ML estimates for real and hypothetical materials (not first-principles results).

Nd2SnS5 [Pbam], (010) surface by ML-r2SCAN (remark: 4f levels left out) -> VBM depth below vacuum 5.67 eV
Cd2SeTe(001) slab [P-4m2, #115] by ML-r2SCAN -> VBM depth below vacuum 5.61 eV
Ba2TeI2 [R-3m], (0001) surface by ML-r2SCAN+rVV10 -> VBM depth below vacuum 6.53 eV
CaSnO3 [R-3c], (12-32) surface by ML-r2SCAN -> VBM depth below vacuum 5.83 eV
GdLiO4Si(101) slab [I-4, #82] by ML-r2SCAN+rVV10 -> VBM depth below vacuum 5.47 eV
C6H12O4·H2O(10-1) slab [C2, #5] by ML-r2SCAN+rVV10 -> VBM depth below vacuum 6.01 eV
ZnSiP2 [Pna21], (110) surface by ML-r2SCAN -> VBM depth below vacuum 5.49 eV
Na3S8Sc3Zr(01-12) slab [R-3m, #166] by ML-r2SCAN+rVV10 -> VBM depth below vacuum 5.82 eV
AgCdInS3(011) slab [C222_1, #20] by ML-r2SCAN+rVV10 -> VBM depth below vacuum 6.07 eV
Ag2NbO6P(001) slab [C2/m, #12] by ML-r2SCAN+rVV10 -> VBM depth below vacuum 6.34 eV
Ca3S4Sn(102) slab [P4/mmm, #123] by ML-r2SCAN -> VBM depth below vacuum 3.95 eV
Ba2MgO6Te(11-3) slab [P2_1/c, #14] by ML-r2SCAN -> VBM depth below vacuum 5.42 eV
Ge2O6Zr(100) slab [C2/c, #15] by ML-r2SCAN -> VBM depth below vacuum 8.30 eV
Ba2Bi2O5 [P21], (001) surface by ML-r2SCAN -> VBM depth below vacuum 4.19 eV
AlN13Si7Sr4(101) slab [P2_1, #4] by ML-r2SCAN -> VBM depth below vacuum 4.18 eV
Cl4K2S(102) slab [P4/mmm, #123] by ML-r2SCAN -> VBM depth below vacuum 5.59 eV
CeCu2GdO2Te2(100) slab [P4mm, #99] by ML-r2SCAN -> VBM depth below vacuum 2.96 eV
BaSrMnW3O12 [P21/c], (100) surface by ML-r2SCAN -> VBM depth below vacuum 4.82 eV
carbon dioxide(001) slab [Cmce, #64] by ML-r2SCAN+rVV10 -> VBM depth below vacuum 8.84 eV
Li4ScTe8Y3(01-15) slab [R-3m, #166] by ML-r2SCAN+rVV10 -> VBM depth below vacuum 5.08 eV
Hg2MgO8V2(01-11) slab [P-3, #147] by ML-r2SCAN -> VBM depth below vacuum 7.44 eV
Al5Cr5S12Se8Zn5(0001) slab [P3m1, #156] by ML-r2SCAN -> VBM depth below vacuum 5.36 eV
O8Sb3Si(100) slab [C2/c, #15] by ML-r2SCAN -> VBM depth below vacuum 6.32 eV
CdF4Zn(112) slab [Cmcm, #63] by ML-r2SCAN+rVV10 -> VBM depth below vacuum 8.34 eV
BiSbSe3(100) slab [Pnma, #62] by ML-r2SCAN+rVV10 -> VBM depth below vacuum 5.46 eV
BiInS3(001) slab [P2_1/m, #11] by ML-r2SCAN -> VBM depth below vacuum 6.38 eV
LiAl7InSiSb7 [P3m1], (11-20) surface by ML-r2SCAN+rVV10 -> VBM depth below vacuum 4.87 eV
ZnGaAlAs2Te [Imm2], (015) surface by ML-r2SCAN -> VBM depth below vacuum 5.41 eV
CrN3Sc(100) slab [Pna2_1, #33] by ML-r2SCAN -> VBM depth below vacuum 5.40 eV
Cs2F2H4NaY(110) slab [I4/mmm, #139] by ML-r2SCAN -> VBM depth below vacuum 3.98 eV
CdHfN2(010) slab [Pna2_1, #33] by ML-r2SCAN -> VBM depth below vacuum 4.59 eV
Ba3MnNpS9Zn2(010) slab [Fdd2, #43] by ML-r2SCAN -> VBM depth below vacuum 4.69 eV